Machine-learning estimates, not calculations

According to estimated r²SCAN+rVV10, Fd-3m ZnCr2O4(100) on C2/m Al2O3(100) has a work of separation of 1.22 J/m².
At the estimated r²SCAN+rVV10 level, hexagonal tungsten mononitride (10-10) deposited on cubic magnesium phosphide (110) (remark: this method failed a lab check: work of separation) shows a work of separation of 1.13 J/m².
At the estimated r²SCAN+rVV10 level, trigonal ditantalum nitride (10-10) deposited on cubic copper(111) shows a work of separation of 3.34 J/m².
At the estimated r²SCAN+rVV10 level, silica(100) [I-42d] deposited on tetragonal tellurium dioxide (100) shows a work of separation of 2.35 J/m².
According to estimated r²SCAN+rVV10, tungsten(110) [Im-3m] deposited on cubic AuZn(111) has a work of separation of 3.36 J/m².
According to estimated r²SCAN+rVV10, cubic niobium monoxide (100) deposited on tetragonal AlInAs2(001) [zincblende (100)] (remark: this method failed a lab check: work of separation) has a work of separation of 1.96 J/m².
According to estimated r²SCAN+rVV10, cubic trinickel silicide (100) deposited on hexagonal molybdenum monocarbide (10-10) has a work of separation of 5.56 J/m².
According to estimated r²SCAN+rVV10, hexagonal Hf5Al3N(10-10) deposited on rhombohedral bismuth ferrite (11-20) (remark: this method failed a lab check: work of separation) has a work of separation of 3.71 J/m².
At the estimated r²SCAN+rVV10 level, cubic LaPd3(100) deposited on tetragonal tantalum arsenide (101) shows a work of separation of 3.2 J/m².
At the estimated r²SCAN+rVV10 level, Fm-3m La(111) on F-43m BeSe(111)A (remark: this method failed a lab check: work of separation) shows a work of separation of 1.79 J/m².
According to estimated r²SCAN+rVV10, the calcium(001)/scheelite-type calcium molybdate (001) interface (remark: this method failed a lab check: a work of adhesion's change between two substrates) has a work of separation of 1.39 J/m².
At the estimated r²SCAN+rVV10 level, cubic copper(100) deposited on tetragonal diiron boride (001) shows a work of separation of 4.28 J/m².
According to estimated r²SCAN+rVV10, cubic YNiBi(100) deposited on cubic lutetium nitride (100) has a work of separation of 1.25 J/m².
At the estimated r²SCAN+rVV10 level, Ir(001) on TaSi2(0001) (C40 structure) (remark: this method has passed no lab check, and failed one on pairs that react) shows a work of separation of 5.74 J/m².
According to estimated r²SCAN+rVV10, cubic sodium chloride (100) deposited on cubic barium magnesium tungstate (110) has a work of separation of 0.51 J/m².
According to estimated r²SCAN+rVV10, orthorhombic Zr2Se(010) deposited on cubic Sc3InN(111) has a work of separation of 2.44 J/m².
According to estimated r²SCAN+rVV10, trigonal MgAl2C2(10-11) deposited on cubic gallium phosphide (110) has a work of separation of 0.78 J/m².
According to estimated r²SCAN+rVV10, tungsten(100) [Im-3m] deposited on hexagonal Hf5Ge3(10-10) has a work of separation of 5.3 J/m².
According to estimated r²SCAN+rVV10, cubic copper(111) deposited on trigonal palladium thiophosphate (0001) (remark: this method failed a lab check: work of separation) has a work of separation of 0.57 J/m².
According to estimated r²SCAN+rVV10, cubic niobium carbide (100) deposited on tetragonal hafnium oxide (101) (remark: this method failed a lab check: work of separation) has a work of separation of 1.46 J/m².
According to estimated r²SCAN+rVV10, cubic Co2FeAl(100) deposited on cubic tantalum(111) has a work of separation of 4.75 J/m².
According to estimated r²SCAN+rVV10, tetragonal iron palladium (001) deposited on cubic titanium nitride (100) has a work of separation of 3.6 J/m².
At the estimated r²SCAN+rVV10 level, tetragonal Mn2Au(001) deposited on tetragonal niobium tetratelluride (111) shows a work of separation of 2.03 J/m².
At the estimated r²SCAN+rVV10 level, cubic triiron aluminide (110) deposited on cubic ScPt(111) shows a work of separation of 3.31 J/m².
According to estimated r²SCAN+rVV10, hexagonal palladium silicide (11-21) deposited on monoclinic Pt3Si(11-1) has a work of separation of 3.18 J/m².
According to estimated r²SCAN+rVV10, the cadmium(0001)/TiO2-terminated cubic perovskite-type strontium titanate (001) interface (remark: this method failed a lab check: a work of adhesion's change between two substrates) has a work of separation of 0.69 J/m².
At the estimated r²SCAN+rVV10 level, hexagonal ThNi2(10-10) deposited on tetragonal iridium oxide (100) shows a work of separation of 4.56 J/m².
At the estimated r²SCAN+rVV10 level, tungsten(110) [Pm-3n] deposited on cubic thallium hexachloroplatinate (110) (remark: this method failed a lab check: work of separation) shows a work of separation of 1.97 J/m².
According to estimated r²SCAN+rVV10, tetragonal dicobalt boride (101) deposited on tetragonal calcium peroxide (001) (remark: this method failed a lab check: work of separation) has a work of separation of 3.59 J/m².
At the estimated r²SCAN+rVV10 level, hexagonal strontium(10-11) deposited on titanium disilicide (001) [Cmcm] shows a work of separation of 1.53 J/m².
According to estimated r²SCAN+rVV10, P63/mmc Ti(0001) on Fm-3m Al(100) has a work of separation of 3.76 J/m².
According to estimated r²SCAN+rVV10, hexagonal SrIn2P2(10-10) deposited on tetragonal InGaAs2(100) [zincblende (110)] has a work of separation of 0.61 J/m².